Mn at the In position in Na3Tm2InSe6 in C2/m was studied in ML-r2SCAN+rVV10 with HSE06 band edges (remark: further charges may be stable; 4f levels left out), where its donor ionization energy (+/0) equals 1.84 eV.

Within ML-r2SCAN, YFe4Mn8 in I4/mmm is found to have a ρλ product along the least favorable axis of 32.0 ×10⁻¹⁶ Ω m².